ML-r2SCAN+rVV10 with HSE06 band edges predicts that Al(100)/ML SnSe2 (remark: this method failed a lab check) has an n-type SBH of 0.3 eV. ML-r2SCAN+D3 gives amorphous Ge17Si17Sb11Se55 (remark: a learned potential made the glass) an estimated band gap (tail states excluded) of 1.7 eV.